1. amorphous Ge₀.₂₂Sb₀.₄Se₀.₃₈: ML-r2SCAN+rVV10 (remark: a learned potential made the glass) ⟨CN⟩ 3
2. monoclinic barium gold antimonide (Ba₂Au₇Sb₂) (space group C2/m): ML-DFT-r2SCAN lowest plasma frequency ω_p 2.2 eV
3. tetragonal magnesium cobalt germanide (MgCo₄Ge₆) (space group I4̄2m): ML-DFT-r2SCAN Poisson coefficient 0.28
4. Cu2MgSiS4 (space group I-42m), at 300 K: ML-DFT-r2SCAN lattice thermal conductivity along [001] 5 W/m-K